The following values are all machine-learning estimates of the named functional's results, rather than calculations or measurements. Some random noise has been added.

For Au at an interstitial site at the VRh/Si(001) interface (remark: an idealized interface), the ML-estimated DFT (r2SCAN) segregation energy (energy change on moving the dopant from inside the semiconductor to its most stable interface site) is -2.65 eV.
The relaxed film-substrate work of separation for GeO2(110) (rutile structure) coated with CuPd(110), with 13.1 F atoms per square nanometre at the boundary (remark: this method failed a lab check: a work of adhesion's change between two substrates), according to ML-estimated r2SCAN+rVV10, is 1.1 J/m².
The predicted relaxed separation work (lower of the values for leaving the impurity on the film or on the substrate) for Pt(111) on ZrO2(001) (baddeleyite structure) with Mg at a dose of 1.1e15 cm^-2 between them (remark: this method failed a lab check: a work of adhesion's change between two substrates), using ML-estimated r2SCAN+rVV10, is 2.05 J/m².
With the ML-estimated hybrid DFT (HSE06) functional, the complex binding energy (energy released on pairing) for neutral defects for the Mn–H complex (Mn<sub>Al</sub>–H<sub>N</sub>) in Al1 N1 works out to 0.90 eV.
For a film of Co(0001) on Sn-terminated SrSnO3(010) (orthorhombic perovskite structure) with 0.30 ML of S at the interface (remark: not checked against measurements), the relaxed work of separation (cost per unit area of detaching the film, with the impurity on the more favourable face) at the ML-estimated DFT (r2SCAN) level of theory is 0.17 J/m².
Applied to the manganese-tantalum pair (Mn_Ca–Ta_i) in calcium difluoride (Fm-3m, cubic), ML-estimated hybrid DFT (HSE06) gives the E_b for neutral pair from neutral constituents (energy released on pairing) as 4.6 eV.
